ML-r2SCAN and r2SCAN+rVV10 predicts that triclinic As₂Te₂S (space group P-1, triclinic) has a high-frequency dielectric constant ε∞ of 11.
ML-r2SCAN+rVV10 with HSE06 band edges gives As_Zn in tetragonal ZnCd₂As₂ (space group I4₁/acd, tetragonal) (in the growth that favours it most) (remark: further charges may be stable) a defect formation energy with EF halfway between the VBM and CBM of 1.2 eV.
ML-r2SCAN+rVV10 predicts that rhombohedral Ge₂TeSe(10-14) surface (space group R-3m, rhombohedral) has an ionisation energy of 4.3 eV.
ML-DFT-r2SCAN gives tetragonal In₅V₅Ti₆Zr₄ (space group P4₂mc, tetragonal) an estimated band gap of 0.0 eV.